Machine-learning estimates, not calculations

ML-predicted r2SCAN+rVV10 predicts that C2/c ZnSiO3 (100) deposited on R-3c PrAlO3 (0001) has a work of separation of 1.8 J/m².

ML-predicted r2SCAN+rVV10 gives Fd-3m YPt2(111) on Im-3m K(110) a work of separation of 1.4 J/m².

ML-predicted r2SCAN+rVV10 predicts that Im-3m Fe(110) on Pm-3m Ba3SnO(110) has a work of separation of 1.1 J/m².

ML-predicted r2SCAN+rVV10 gives P63/mmc Ti2GaN (10-11) deposited on P6/mmm NbB2 (0001) a work of separation of 4.2 J/m².